rhombohedral MgCuF6 (space group R-3, #148), evaluated at temperature T = 300 K; ML-r²SCAN; median phonon lifetime (heat-carrying modes): 6.4 ps
cubic CaCr2S4 (space group Fd-3m, #227), evaluated at temperature T = 300 K; ML-r²SCAN; median phonon lifetime (heat-carrying modes): 13.8 ps
AlGaS3 (space group Cmc21), at 300 K; ML-r²SCAN+rVV10; median phonon lifetime (heat-carrying modes): 19.7 ps
tetragonal Fe4SeS3 (space group P-4m2, #115), evaluated at temperature T = 300 K; ML-r²SCAN; median phonon lifetime (heat-carrying modes): 32.1 ps
monoclinic ZnFePt(PO4)3 (space group P2_1/m, #11), evaluated at temperature T = 300 K; ML-r²SCAN+U; median phonon lifetime (heat-carrying modes): 9.7 ps
rhombohedral VTlF6 (space group R-3, #148), evaluated at temperature T = 300 K; ML-r²SCAN+U; median phonon lifetime (heat-carrying modes): 1.22 ps
Hf3O3N2 (space group Cm), at 300 K; ML-r²SCAN; median phonon lifetime (heat-carrying modes): 33.3 ps
monoclinic AgYO2 (space group P2_1/c, #14), evaluated at temperature T = 300 K; ML-r²SCAN; median phonon lifetime (heat-carrying modes): 5.9 ps
monoclinic Sr2Mn2Ni4PdO12 (space group P2_1/m, #11), evaluated at temperature T = 300 K; ML-r²SCAN+U; median phonon lifetime (heat-carrying modes): 11.1 ps
monoclinic AgRhSeS (space group C2, #5), evaluated at temperature T = 300 K; ML-r²SCAN; median phonon lifetime (heat-carrying modes): 5.7 ps
tetragonal Mg2HgCdS4 (space group I-42m, #121), evaluated at temperature T = 300 K; ML-r²SCAN+rVV10; median phonon lifetime (heat-carrying modes): 10.2 ps
triclinic CaGeP2 (space group P-1, #2), evaluated at temperature T = 300 K; ML-r²SCAN; median phonon lifetime (heat-carrying modes): 8.1 ps